| formula | space group | system | method | remark | result |
|---|---|---|---|---|---|
| Ba12H16CoN2O8 | Imm2 | - | ML-r2SCAN+rVV10 | - | conduction-band effective mass 4 m₀ |
| amorphous Si51Au49 oxynitride with 38% N | - | - | ML-r2SCAN with HSE06's shift | a learned potential made the glass; this method failed a lab check | predicted optical band gap (Tauc) 3.2 eV |
| Hf$_{3}$Pd$_{2}$CuInSn$_{2}$ | P3m1 | - | ML-DFT-r2SCAN | - | predicted E$_{g}$ 0.2 eV |
| MgSiO$_{3}$ | Pnma | (100) face | ML-DFT-r2SCAN | - | ionization potential (IP) 7.0 eV |